Machine-learning estimates, not calculations

1. GaAs, Nb–Zr defect pair (Nb_{Ga}–Zr_{Ga}): estimated DFT-HSE06 (remark: shallow levels aren't counted) transition level above valence band (+3/+2) 0.1 eV